Learned estimates of DFT results for materials that may not exist

Calculations on a Ba atom occupying an Y lattice site in AgYTe2 in P-42_1m with ML-r²SCAN+rVV10 with HSE06 band edges (remark: further charges may be stable) yield a (0/−) level relative to the valence band maximum of 0.00 eV. Calculations on CuRb4TeO6 in P-1 with ML-r²SCAN+U yield an estimated electronic band gap of 2.08 eV. Calculations on Li3AuSe2 in Ibam (temperature: 300) with ML-r2SCAN yield an average LTC at 300 K excluding isotope scattering, from r2SCAN Boltzmann transport calculations of 2.48 W/(m·K). With ML-RPBE, we obtain for the (001) surface of mullite-type Fe4Bi2O9 a ΔE_OH* (RPBE) of 1.12 eV. Calculations on the (110) surface of BeCaO2 in I-42d with an ML model of the study of adsorption in HSE06 (starting from r²SCAN's structures) yield a ΔE_H* (HSE06) of 1.06 eV. Calculations on MnTiAs2 in P-3m1 with ML-r2SCAN yield a K_0 of 91 GPa. With ML-HSE06 + spin-orbit coupling, we obtain for In0.1875Al0.8125P/Al0.9375Ga0.0625As on InP(001) (remark: this method failed a lab check) a valence band offset (In0.1875Al0.8125P relative to Al0.9375Ga0.0625As) of -0.23 eV. Calculations on TaCO4 in R-3m with ML-r²SCAN+rVV10 yield an electron band mass of 1.16 m₀.